rhombohedral TlAlS2(01-18) surface (R3m, rhombohedral) | ML-r2SCAN | E_surf: 0.26 J/m^2
triclinic Sr8YRh7F40 (P-1, triclinic) | ML-r2SCAN | predicted band-gap energy: 1.24 eV